# Output of a DFT surrogate for real and hypothetical materials (not first-principles results)

| Crystal | Space group | Case | Theory | Remark | Result |
|---|---|---|---|---|---|
| Al10Mn3Os3Y9 | P4/mmm | - | ML-r2SCAN | - | intraband plasma frequency 1.87 eV |
| In0.4375Ga0.5625As0.6875Sb0.3125–GaP0.125Sb0.875 heterointerface, coherently strained to (001)-oriented GaSb | - | - | ML-HSE06+SOC | this method failed a lab check | valence band discontinuity ΔEv (positive if higher in the first layer) -0.19 eV |
| Gd4Au2O9 | Pbcn | - | ML-r2SCAN | - | formation energy from the elements -2.59 eV/atom |
| melt-quenched amorphous Ge–Sb–S (18 at.% Ge, 18 at.% Sb and 64 at.% S) | - | - | ML-r²SCAN+D3 | a learned potential made the glass | formation energy per atom -0.25 eV/atom |
| BCa2N5SrW | P21/c | - | ML-r2SCAN | - | hole eff. mass 3.3 mₑ |
| melt-quenched amorphous Si–As–Sb–Te–Se (10 at.% Si, 28 at.% As, 18 at.% Sb, 38 at.% Te and 6 at.% Se) | - | - | an ML model of a learned potential | - | density 5.12 g/cm³ |
| amorphous C90Ge10 oxide | - | - | ML-r²SCAN+rVV10 | a learned potential made the glass | Young's modulus (Y) 36.8 GPa |
| Nb2Pd3Se8 | Pbam | chromium atom occupying a niobium lattice site | ML-r²SCAN with HSE06 band edges | further charges may be stable | (0/-) acceptor level above the valence band 0.78 eV |
| CuAu2 | R-3m | - | ML-r2SCAN | - | intraband plasma frequency 8.32 eV |
| Ca2LaSb2 | P-3m1 | (0001) surface | ML-r2SCAN | - | work function φ 2.16 eV |
| MgTe | R3m | interstitial magnesium | ML-r²SCAN with HSE06 band edges | further charges may be stable | (+/0) donor level above the valence band 2.65 eV |
| molybdenum disilicide (110) contact to tin diselenide monolayer | - | - | ML-r²SCAN+rVV10 | - | unrelaxed work of separation W_sep 2.28 J/m^2 |
| CuO3Ti | Imm2 | - | ML-HSE06 | - | ε_inf 5.18 |
| AsInS4 | I-4 | germanium atom occupying an indium lattice site | ML-r²SCAN+rVV10 with HSE06 band edges | further charges may be stable | (+/0) donor level above the valence band 1.93 eV |
| SnTe3Zr(001) surface | P21/m | - | ML-r2SCAN | - | work function φ 4.83 eV |
| AgBaF3 | C2/c | - | ML-HSE06 | - | predicted electronic band gap 4.15 eV |
| P4Sn3Zn3 | R3m | - | ML-r²SCAN+rVV10 | - | bulk modulus B0 62 GPa |
| INZn2(010) surface | Pna21 | - | ML-r2SCAN | - | γ_surf 0.51 J/m^2 |
| Ge in Ni at 700 K | - | - | ML-r2SCAN | - | Gibbs free energy of grain boundary segregation -0.37 eV |
| CuNa4O8Pt3 | C2/m | - | ML-r2SCAN | - | me* 9.8 mₑ |
| Co2FeLa4NiSi4 | P-42m | - | ML-r2SCAN | - | predicted electronic band gap 0.00 eV |
| P-3m1 TiSe2(0001) on Fm-3m BaS(100) | - | - | ML-r²SCAN+rVV10 | this method failed a lab check | W_sep 0.40 J/m^2 |
| AgRe4Si2Y | P2/m | rhenium diffusing interstitially, path: the easiest | ML-r²SCAN on a learned potential's paths | - | migration energy barrier 1.02 eV |
| CrSe4Ti2(001) surface | C2/m | - | ML-RPBE | - | RPBE adsorption energy of N 0.54 eV |
| gallium nitride with an a-Ta0.8In0.2O2.3 overlayer | - | - | ML-r²SCAN with hybrid band edges | a learned potential made the glass; this method failed a lab check | conduction band discontinuity ΔEc (positive if higher in the insulator) 1.04 eV |
| crystalline VWN2/a-HfSiO4 gate stack | - | - | ML-r2SCAN | a learned potential made the glass; this method failed a lab check | effective metal work function 4.20 eV |
| Mo2NbRu2ZnZr2 | P2/c | - | ML-r2SCAN | - | predicted electronic band gap 0.00 eV |
| BiK3 | P-3c1 | - | ML-r²SCAN+rVV10 | - | predicted electronic band gap 0.30 eV |
| β-AlGaO3–β-Al0.75In0.25GaO3 heterointerface, coherently strained to (010)-oriented β-Al0.25In0.25Ga1.5O3 | - | - | an ML model of a dielectric-dependent hybrid+SOC | this method failed a lab check | valence band discontinuity ΔEv (positive if higher in the first layer) -0.01 eV |
| gold(111) contact to zirconium disulfide monolayer | - | - | ML-r²SCAN+rVV10 with HSE06 band edges | this method failed a lab check | n-type Schottky barrier 0.33 eV |
| gold(100) contact to MoSSe monolayer (S side down) | - | - | ML-r²SCAN+rVV10 | - | unrelaxed work of separation W_sep 0.76 J/m^2 |
| SrAu6Bi2 | Immm | (114) surface | ML-r2SCAN | - | work function φ 4.11 eV |